Please note that all values here are machine-learned estimates of the indicated method's results, not actual calculations or measurements. Some random noise has been added.

If ML-HSE06 is used for an interstitial vanadium atom complexed with an interstitial Na atom in Si, the resulting E_bind (neutral defects, > 0 is attractive) is 1.1 eV.
For Bi(0001) on HfSi₂(111) with carbon impurities at 7.9e14 cm⁻² trapped beneath the film (remark: this method has passed no lab check, and failed one on pairs that react), the ML-r2SCAN+rVV10 interfacial work of separation is 0.57 J/m2.
The ML-r2SCAN result for the minimum segregation energy (interface minus semiconductor interior, at the most favourable site) of interstitial sodium sitting between the Tl (hcp) film and the SiGe(110) surface (remark: an idealized interface) is -1.57 eV.
System: an In–Au defect pair (In_Si–Au_i) in zinc blende Si0.5Ge0.5 (F-43m, cubic, atomically ordered alloy); functional: ML-HSE06; association energy (positive means attraction) for neutral defects: 0.7 eV.
This section concerns the zirconium interstitial at the interface that SiGe(110) forms with PtSi (remark: an idealized interface), whose segregation energy (final minus initial energy as the dopant leaves the semiconductor interior for the best interface site) in ML-r2SCAN is -2.3 eV.
Next is a defect pair of a substitutional Al atom and an interstitial Ti atom in α-germanium, where ML-HSE06 puts the binding energy (positive if they attract) (between neutral defects) at 1.5 eV.
If you need the work of adhesion (energy per area to part the interface into relaxed surfaces, leaving the impurity where the energy is lower) for a layer of Ta(110) on a substrate of Ti₅Si₃(101̄0) with carbon impurities at 1.2e15 cm⁻² sandwiched between them (remark: not checked against measurements), ML-r2SCAN gives about 3.0 J/m2.
For In(101) deposited over an amount of manganese equivalent to 1/4 ML on Ti₅Si₃(101̄0) (remark: not checked against measurements), ML-r2SCAN gives the relaxed work of separation (cost per unit area of detaching the film, with the impurity on the more favourable face) as about 1.9 J/m2.
The ML-HSE06 E$_b$ (neutral defects, isolated defects minus complex) for a nearest-neighbor $\mathrm{V_{La}}$–$\mathrm{Ga_{La}}$ pair in hexagonal La$_2$O$_3$ (P$\bar{3}$m1, no. 164) is 0.1 eV.
This section concerns P on C's site next to interstitial Pd in 3C-SiC (F-43m), whose E_bind (neutral pair from neutral constituents, isolated defects minus complex) in ML-HSE06 is 1.1 eV.
